# Values estimated by a neural network for known or invented materials (not calculations)

Within ML-hybrid DFT (HSE06), Ba4Zr3S10 in I4/mmm is found to have an ε∞ of 6.9.
Within ML-DFT (r2SCAN), a dilute solid solution of titanium in bcc calcium is found to have a solution enthalpy referenced to the pure solute element of 1.2 eV.